Crystal	Symmetry	Case	Theory	Remark	(0/-1) level's depth below the conduction band minimum [eV]
AgPS	Pnma, No. 62	Br_{S} center	ML-r2SCAN with HSE06 band edges	further charges may be stable	0.26
MgSnN2	Pna21, No. 33	Co_{Sn} center	ML-HSE06	further charges may be stable	0.80